Surrogate-model predictions for real and hypothetical materials.

## Zn3MgSc2 in P-3m1, (10-12) surface
ML-r²SCAN results
surface formation energy: 1.31 J/m²

## W on H-terminated diamond(111)
ML-r²SCAN results
interfacial energy: 2.65 J/m²